Estimates, from a fitted model

# ML-estimated band gap [electron-volts]; ML-estimated characteristic Debye temperature [K]
Mo₀.₉₆W₀.₀₄S₂, 1.89, 300
CsAsO₃, 5.04, 200
SrRu₀.₈Ir₀.₂O₃, 0.39, 380
CuHgInS3, 1.24, 210
Cd₂InSbSe₆, 1.63, 180
MnAgAsO₄, 2.87, 330
BiCuSnSe₄, 0.64, 190
Sm₆Mg₄CdS₁₄, 2.76, 290
Zn0.2Ga0.8Sb0.72Te0.28, 0.93, 260
Ag8GeS5.99Se0.01, 1.18, 170
KGdZnS₃, 3.56, 250
Sn₃AsSe₄I, 1.39, 170
Na₃Ge₂I₀.₂Br₆.₈, 2.78, 160
Ca4WSI2O9, 3.42, 280
Cs₃B₀.₃Al₀.₇P₂, 1.71, 130
Cu₂CdGeS₃.₆O₀.₄, 1.96, 290